La2LiAu (P21/m) | ML-r2SCAN | C_abs/V of a small sphere in water (700–1350 nm): 4.88 μm²/μm³